Machine-learning estimates, not calculations

Formula; Method; Work of separation (WoS) [J/m2]
rhombohedral LaAlO₃(101̄4)/Ca₃GeO(121); ML-predicted r2SCAN+rVV10; 1.09
Pd(100)/TiAl(001); ML-predicted r2SCAN+rVV10; 6.18
Ta(100)/YbIn(100); ML-predicted r2SCAN+rVV10; 3.09
Ti₅Al₂C₃(0001)/ThNi₂(0001); ML-predicted r2SCAN+rVV10; 4.7